Surrogate-model predictions

compound	symmetry	case	functional	result
monoclinic ZrO2	P21/c	Mo on Zr's site next to interstitial H	ML-estimated HSE06	E_b (positive if bound) for neutral defects 1.18 eV
polar orthorhombic HfO2	Pca2_1, orthorhombic	complex of Ta incorporated on the Hf sublattice and Li incorporated on the Hf sublattice	ML-predicted HSE06	E_b (positive if bound) for Li(Hf)³⁻ + Ta(Hf)⁰ ⇌ (Li(Hf)–Ta(Hf))³⁻ 0.22 eV
diamond cubic Si	Fd-3m	P on Si's site next to interstitial Co	ML-estimated HSE06	E_b (positive if bound) for P(Si)⁺ + Co(i)⁺ ⇌ (P(Si)–Co(i))²⁺ -0.53 eV
4H-SiC	P63mc	F on C's site next to interstitial Si	ML-predicted HSE06	E_b (positive if bound) for F(C)⁰ + Si(i)⁰ ⇌ (F(C)–Si(i))⁰ 4.77 eV